However they are worded, all statements below give machine-learned estimates of the named method's results, not calculations or measurements. Some random noise has been added.

Estimated DFT-r2SCAN puts the interfacial segregation energy for an extra carbon atom between lattice sites located at the Si(100)/a-B$_{0.9}$Hf$_{0.1}$O$_{1.55}$ boundary (remark: an idealized interface; a learned potential made the glass) at -1.3 eV.
For the bulk-to-interface segregation energy for a single nitrogen interstitial at the plane of contact between RhSn$_2$ and Si(111) (remark: an idealized interface), the estimated DFT-r2SCAN value is -2.2 eV.
The estimated DFT-r2SCAN number for the segregation energy of a single molybdenum interstitial at the interface that Si(100) forms with YPd$_3$ (relaxed from COD 1522384) (remark: an idealized interface) is -1.8 eV.
According to estimated DFT-r2SCAN, the best-site segregation energy (interface minus semiconductor interior) for the Fe_i defect sitting between the LaCu$_2$ film and the Si(100) surface (remark: an idealized interface) equals about -1.6 eV.
